Estimates, from a fitted model

For each compound: ML-estimated refractive index; ML-estimated highest zone-centre phonon frequency [THz]; ML-estimated band gap E_g [eV]
Li2PtCl6: 1.93 11.5 2.08
(NH4)2PtF4: 1.58 82.1 3.55
BiSBr0.79Cl0.21: 2.94 9.04 1.87
Rb2SbBr3F2: 1.76 11.6 3.28
Zn0.6Mg0.4S: 2.16 11.3 4.14
AgSrF3: 1.53 11.6 4.71
Fe1.05Mn0.01Ge0.96H5.4Rb0.6O6 [P4_2/n]: 1.66 85.3 2.93
SmBaAsS: 2.97 6.90 1.39
Ba0.26Sr0.74MoO4: 1.89 26.8 4.45
Tl2Sr2(WO4)3: 2.05 27.9 3.64
LaV0.3Nb0.7O4: 2.09 25.9 3.67
Sr2Li2S3O12: 1.58 36.8 7.94
LiAuC2N2: 1.83 67.6 3.37
Al2SiS5: 2.27 18.5 4.11
BeGeP2: 3.10 18.1 1.83
TlSbS4: 2.73 12.6 1.80
ClHg3PSe4: 2.76 13.2 2.29
Na2GeBi0.08Cu0.92O4 [P213]: 1.73 24.9 2.79
Sr3SiO4F2 [Pnma]: 1.65 28.9 6.37
RbFeGe2O6: 1.81 27.5 2.82
Ca2NiTe2Ag2O2: 2.91 14.1 1.03
F2: 1.41 33.2 6.13
ScAsH4O6: 1.63 76.1 5.53
As6F26PdRb6: 1.43 19.3 2.91